Approximate values: calculated results with some random noise added.

If you need the energy relative to the main interface site (in place of In, in the first atomic layer of In0.5Al0.5P) for Sn_Al, Sn_Ga or Sn_In at the In0.5Al0.5P/In0.5Ga0.5P(001) interface (1.55 × 10¹⁴ atoms per square centimeter), approximate DFT (r2SCAN) gives about 0.01 eV.
The approximate DFT (r2SCAN) energy relative to the main interface site (as an interstitial, in the interior of AlAs) for the AlAs/GaAs(001) heterojunction with an interfacial F interstitial (1.56 × 10¹⁴ atoms per square centimeter) is about 0.13 eV.
This section concerns Al0.25Ga0.75N on (0001) GaN with Bi substitution for N at the interface (2.85 × 10¹⁴ atoms per square centimeter), whose energy relative to the main interface site (in place of N, in the interior of GaN) in approximate DFT (r2SCAN) is 0.0 eV.
For the Si0.5Ge0.5/Si(111) heterostructure with an interfacial Ge or Si atom replaced by Ga (1.95 × 10¹⁴ atoms per square centimeter) (remark: the alloy is an ordered stand-in), the approximate DFT (r2SCAN) energy relative to the main interface site (in place of Si, in the first atomic layer of Si0.5Ge0.5) is 0.0 eV.
For Te in place of Sb at the interface of InAs on GaSb(001) (1.33×10¹⁴ per cm²), we find the approximate hybrid DFT (HSE06) energy relative to the main interface site (in place of Sb, in the third atomic layer of GaSb) to be about 0.1 eV.
